Estimated by a model fitted to DFT

monoclinic hafnium oxide (P2₁/c, no. 14), defect pair of tantalum on the hafnium site and rhenium on the hafnium site by ML-estimated HSE (remark: shallow levels aren't counted) => transition level above valence band (+3/+2) 2.35 eV
SiC (P63mc), Co migration by the interstitial mechanism, 4H, charge +3 by ML-estimated HSE => migration barrier 3.23 eV